# Output of a DFT surrogate (not first-principles results)

When GeF2 (101) on top of CdTe (100) is calculated with ML-r²SCAN+rVV10 (remark: this method failed a lab check), the ideal work of separation is 0.34 J m⁻².

We ran ML-r²SCAN+rVV10 on the (0001) face of Sc3SiO2 (space group P63/mmc) and found that its WF is 3.99 eV.